Machine-learning estimates (not simulated directly)

ML-DFT (r2SCAN) gives amorphous Ni–W–B (69 at.% Ni, 12 at.% W and 19 at.% B) (remark: a learned potential made the glass) a density of 10.49 g/cm^3. ML-DFT-PBEsol predicts that a (210)-oriented FAlGe surface (P2₁3, #198) has a surface energy σ of 0.43 J m-2. ML-r2SCAN with HSE06 band edges predicts that BeAu on ZnO(0001) (remark: this method failed a lab check) has an n-type Schottky barrier of -0.74 eV. ML-hybrid DFT (HSE06) predicts that MgCdS₂ (Fmmm, #69) has a predicted band-gap energy of 2.41 eV. ML-DFT (r2SCAN) gives Sr₃Ge₆AsP₉ (P2/m, #10) a mean κ_lat at 300 K with no phonon–isotope scattering (r2SCAN phonon BTE) of 1.14 W m-1 K-1. ML-HSE06+SOC predicts that the junction between InGaSb (In fraction 0.5) and InAsSb (Sb fraction 0.25), strained to In₀.₅Ga₀.₅Sb (001) (remark: this method failed a lab check) has a barrier height for holes going from In₀.₅Ga₀.₅Sb to InAs₀.₇₅Sb₀.₂₅ of 0.26 eV. ML-r2SCAN+rVV10 gives a (101̄2)-oriented Ga₂VSe₄ surface (P3̄m1, #164) an ionisation energy of 4.81 eV. ML-r2SCAN+rVV10 gives Tl3YBi2S6 (C2/m) an electron effective mass m* of 0.28 m_0. ML-DFT (r2SCAN) predicts that the β-Ga₂O₃(010)/tin interface has an interface energy of 1.16 J m-2. ML-r2SCAN+rVV10 gives cubic ceria(111) on orthorhombic zirconia(110) (remark: this method failed a lab check) an ideal work of separation of 2.18 J m-2. ML-DFT (r2SCAN) predicts that AcLaSb3AsRu3W (I4mm) has a predicted band-gap energy of 0.00 eV. ML-r2SCAN+rVV10 with HSE06 band edges predicts that the hexagonal PtSb(101̄0)/cubic cadmium oxide (100) interface (remark: this method failed a lab check) has an n-type Schottky barrier of -0.65 eV. an ML model of a learned potential predicts that amorphous As–Sb–Te (10 at.% As, 15 at.% Sb and 75 at.% Te) has a density of 5.92 g/cm^3. ML-HSEsol gives Li₄In₄Ge₇AsS₂₄ (P1, #1) an εs of 9.4. ML-DFT (r2SCAN) predicts that Ag₂TeF₄ (R3m, #160) (remark: without LO-TO splitting) has a highest optical phonon frequency at Γ of 464 1/cm. ML-DFT (r2SCAN) gives CaLa₁₀GeIr₄Au₅ (P4mm, #99) a plasma energy ħω_p of 2.94 eV.